Estimated by a model fitted to DFT

Task: estimate the ML-predicted HSE result for interstitial Na next to interstitial vanadium (V, which isn't a vacancy) in wurtzite ZnO (P63mc) (remark: shallow levels aren't counted).
Answer: ε(+2/+1) − Ev 2.48 eV

Task: estimate the ML-HSE06 result for Al replacing a Si atom next to W on the Si site in zircon-type ZrSiO4 (remark: shallow levels aren't counted).
Answer: (-2/-3) level measured from the valence band maximum 6.3 eV

Q: What does ML-predicted HSE06 give for an extra, interstitial Y atom beside Zr on the Y site in bixbyite Y2O3?
A: The reaction energy gain for Zr_Y(0) + Y_i(0) → Zr_Y–Y_i(0) is 1.21 eV.

Q: What does ML-r2SCAN give for Zr_Si + V_Si complex with charge -2 in 4H-SiC?
A: The migration enthalpy is 3.63 eV.

Task: estimate the surrogate HSE06 result for a complex of the Be-on-Si substitution and Hf at a site normally held by Si at nearest-neighbour separation in α-quartz SiO2 (remark: shallow levels aren't counted).
Answer: thermodynamic 0/-1 level above the valence band 2.67 eV

Q: What does surrogate HSE06 give for Mo on Cu's site next to interstitial H in Cu2O (Pn-3m) (remark: shallow levels aren't counted)?
A: The transition level above valence band (+1/0) is 0.7 eV.

Task: estimate the estimated HSE06 result for the C-on-N substitution as a nearest neighbour of the K interstitial in BN (F-43m).
Answer: charge-neutral pair binding energy 5.83 eV

Task: estimate the estimated HSE06 result for one Y atom in place of a host Zr atom with one Sc atom in place of a host Zr atom as its nearest neighbour in HfZrO4 (Pc) (an ordered alloy).
Answer: binding energy for E_F pinned at mid-gap -0.15 eV

Q: What does estimated HSE06 give for P at an Al site beside Hf replacing an Al atom in wurtzite AlN (remark: shallow levels aren't counted)?
A: The E(-1/-2) − E_VBM is 5.24 eV.

Q: What does surrogate HSE06 give for Ca at a site normally held by Al and Sr at a site normally held by Al on neighbouring sites in zinc-blende AlAs (F-43m)?
A: The binding energy (positive if they attract) (Ca_Al(-1) + Sr_Al(0) → Ca_Al–Sr_Al(-1)) is 0.13 eV.

Q: What does estimated HSE06 give for In on Si's site next to P on O's site in sinoite (Si2N2O)?
A: The complex binding energy, In_Si(+1) + P_O(+2) → In_Si–P_O(+3) is 3.95 eV.

Task: estimate the ML-estimated HSE06 hybrid DFT result for interstitial vanadium diffusion in rutile stannic oxide (5+ charge state).
Answer: migration barrier 0.72 eV

Task: estimate the estimated HSE06 result for a strontium interstitial beside a Mo_Ti substitution in tetragonal SrTiO3 (I4/mcm) (remark: shallow levels aren't counted).
Answer: location of ε(+4/+3) above the valence band edge 2.55 eV

Q: What does surrogate HSE06 give for substitutional W on the Mo site directly beside the Cl interstitial in molybdenite (MoS2) (P63/mmc) (remark: shallow levels aren't counted)?
A: The ε(0/-1) above the valence band maximum is 1.22 eV.

Task: estimate the surrogate HSE06 result for a nearest-neighbor pair of a W_Hf substitution and a silver atom occupying a hafnium site in polar orthorhombic HfO2 (remark: shallow levels aren't counted).
Answer: transition level above valence band (+1/0) 1.25 eV

Q: What does ML-estimated HSE06 give for the N_O-Nb_Al complex in theta-Al2O3 (C2/m) (remark: shallow levels aren't counted)?
A: The ε(+2/+1) referenced to the valence band edge is 0.51 eV.

Q: What does ML-estimated HSE06 give for Cl at a site normally held by F in the first coordination shell of C at a site normally held by F in fluorite CaF2 (remark: shallow levels aren't counted)?
A: The ε(+3/+1) − E_V is 4.11 eV.

Q: What does ML-r2SCAN give for Ni interstitial carrying total charge +1 in GaSb (zinc-blende)?
A: The migration barrier is 0.28 eV.

Task: estimate the ML-HSE06 result for an extra Mn atom between lattice sites as a nearest neighbour of one Al atom in place of a host Mg atom in rock-salt MgO.
Answer: equilibrium binding energy at mid-gap -0.16 eV

Task: estimate the surrogate HSE06 result for substitutional S on the N site next to Zr occupying one Si site in β-Si3N4 (remark: shallow levels aren't counted).
Answer: thermodynamic -2/-3 level above the valence band 5.46 eV

Task: estimate the ML-predicted HSE06 result for the nearest-neighbour pair of the F_i defect and an extra Be atom between lattice sites in zinc-blende SiGe (an ordered alloy).
Answer: complex binding energy, Be_i(0) + F_i(-1) → Be_i–F_i(-1) 0.41 eV

Q: What does surrogate HSE06 give for a Cd_In substitution paired with a Li_i interstitial in zinc-blende InP (F-43m)?
A: The binding energy (positive if they attract) (between neutral defects) is 1.78 eV.

Q: What does surrogate HSE06 give for a single H interstitial in the first coordination shell of Ti at a site normally held by Al in rhombohedral LaAlO3 (R-3c)?
A: The binding energy of the 0 complex is 0.91 eV.

Task: estimate the ML-HSE06 result for substitutional Te on the Ge sublattice beside Ga replacing a Ge atom in germanium.
Answer: binding energy (positive if they attract) (Ga_Ge(-1) + Te_Ge(+2) → Ga_Ge–Te_Ge(+1)) 0.83 eV

Task: estimate the surrogate r2SCAN result for Ca migration by the vacancy mechanism in BAs (F-43m) (zinc-blende, on B's site, paired with a vacancy of B, charge +2).
Answer: hopping barrier for long-range diffusion 3.38 eV

Q: What does estimated HSE06 give for Na on Si's site next to Ti on Si's site in HfSiO4 (I41/amd)?
A: The energy gain upon Na_Si(+1) + Ti_Si(0) → Na_Si–Ti_Si(+1) is 0.45 eV.

Task: estimate the ML-estimated HSE06 result for N on the O site paired with a Mn_i interstitial in monoclinic ZrO2 (P21/c) (remark: shallow levels aren't counted).
Answer: ε(+3/+2) above the valence band maximum 1.48 eV

Task: estimate the ML-predicted HSE06 result for P at a site normally held by C as a nearest neighbour of an interstitial H atom in diamond (C) (remark: shallow levels aren't counted).
Answer: thermodynamic +2/+1 level above the valence band 0.53 eV

Task: estimate the estimated HSE06 result for the Li_Sn-Si_Sn pair in α-SnO (P4/nmm) (remark: shallow levels aren't counted).
Answer: 0/-1 charge-state transition energy above the VBM 0.1 eV

Task: estimate the ML-estimated r2SCAN result for I in interstitial configuration carrying total charge +1 in GaP (F-43m) (zinc-blende).
Answer: long-range migration barrier 1.2 eV

Task: estimate the surrogate HSE06 result for a complex of a V_As vacancy and a Cl interstitial in zinc-blende GaAs.
Answer: binding energy (positive if they attract) (v_As(+1) + Cl_i(-1) → v_As–Cl_i(0)) 2.15 eV

Q: What does surrogate HSE06 give for a complex of sodium substituting for gallium and a Be_i interstitial in wurtzite GaN?
A: The stabilization energy of the pair in Na_Ga(-2) + Be_i(+2) → Na_Ga–Be_i(0) is 3.04 eV.